Estimates for ideal, clean interfaces

| formula | theory | remark | work of separation W<sub>sep</sub> [J m-2] |
|---|---|---|---|
| 413 MAX phase AlTi<sub>4</sub>N<sub>3</sub>(0001) on top of corundum-type chromia(01-12) | ML-estimated r2SCAN+rVV10 | this method failed a lab check: work of separation | 4.54 |
| cubic gallium phosphide (110) on top of monoclinic zinc pyrovanadate (021) | ML-estimated r2SCAN+rVV10 | - | 0.73 |
| trigonal tantalum hemicarbide (10-10) on top of hexagonal titanium(0001) | ML-estimated r2SCAN+rVV10 | - | 7.29 |
| trigonal BaMg<sub>2</sub>As<sub>2</sub>(0001) on top of orthorhombic germanium selenide (100) | ML-estimated r2SCAN+rVV10 | - | 0.6 |
| orthorhombic diniobium carbide (201) on top of cubic YMg(110) | ML-estimated r2SCAN+rVV10 | - | 3.18 |
| tetragonal copper dialuminide (110) on top of silica(101) [I-42d] | ML-estimated r2SCAN+rVV10 | this method failed a lab check: work of separation | 2.3 |
| β-Ta<sub>2</sub>N(0001) on top of tantalum nitride (10-10) [P-62m] | ML-estimated r2SCAN+rVV10 | - | 6.21 |
| tetragonal zirconium silicon sulfide (001) on top of cubic SrMg(110) | ML-estimated r2SCAN+rVV10 | - | 1.22 |
| hexagonal strontium(10-10) on top of orthorhombic calcium orthostannate (010) | ML-estimated r2SCAN+rVV10 | this method failed a lab check: work of separation | 2.77 |
| P4/mmm TiAl(001) on Cmmm Ta5B6(010) | ML-estimated r2SCAN+rVV10 | - | 5.95 |
| face-centered cubic aluminum(111) on top of hexagonal lanthanum(0001) | ML-estimated r2SCAN+rVV10 | - | 2.19 |
| Ti(0001) on Mo-ended MoB2(0001) (rhombohedral MoB2 structure) | ML-estimated r2SCAN+rVV10 | this method has passed no lab check, and failed one on pairs that react | 4.75 |
| D0a Cu<sub>3</sub>Al(021) on top of hexagonal boron nitride (0001) | ML-estimated r2SCAN+rVV10 | this method failed a lab check: work of separation | 0.47 |
| cubic hafnium oxide (111) on top of trigonal platinum disulfide (0001) | ML-estimated r2SCAN+rVV10 | - | 0.61 |
| titanium dioxide (110) [P4<sub>2</sub>/mnm] on top of cubic xenon(100) | ML-estimated r2SCAN+rVV10 | - | 0.14 |
| body-centered cubic tantalum(100) on top of orthorhombic iron monoboride (110) | ML-estimated r2SCAN+rVV10 | - | 4.91 |